formula & space group & case & theory & valence band maximum below the vacuum level [eV] \\
\hline
BiLiP$_2$O$_7$ & C2 & (201) slab & ML-r2SCAN+U & 7.05 \\
UTlF$_5$ & P2$_1$/c & (21$\bar{1}$) slab & ML-r2SCAN+U & 5.35 \\
In$_4$Fe$_2$Zn$_3$Te$_{12}$ & I$\bar{4}$2m & (102) slab & ML-r2SCAN+rVV10 & 5.31 \\
Hg$_2$Mg$_3$Na$_2$GeSe$_8$ & C2/c & (20$\bar{3}$) slab & ML-r2SCAN+rVV10 & 5.50 \\
Ba$_2$GeP$_2$ & P2$_1$/c & (100) slab & ML-DFT-r2SCAN & 2.73 \\
BiB$_3$S$_4$ & Pnma & (013) slab & ML-r2SCAN+rVV10 & 5.37 \\
K$_3$P$_6$N$_{11}$ & P4$_1$32 & (110) slab & ML-DFT-r2SCAN & 4.11 \\
scandium(III) oxide (Sc$_2$O$_3$) & C2/m & (001) slab & ML-DFT-r2SCAN & 6.85 \\
HgAs$_2$O$_4$ & Pnma & (111) slab & ML-r2SCAN+rVV10 & 6.00 \\
Be2SiO4 & Pnma & (210) surface & ML-DFT-PBEsol & 7.64 \\
UTe2I2 (1 0 0) & C2/m & - & ML-r2SCAN+rVV10 & 5.44 \\
C$_9$H$_{13}$NO$_3$ & P$\bar{1}$ & (01$\bar{1}$) slab & ML-r2SCAN+rVV10 & 5.45 \\